MnNi₂₀B₁₄ (space group Fm3̄m), boron–nickel anti-site defect pair, charge: 0 by ML-r²SCAN -> defect formation energy E_form of a closely spaced antisite pair 2.04 eV
Ge₃SiTe₅ (space group I4/mcm) by ML-r²SCAN+rVV10 -> compression modulus 28.6 GPa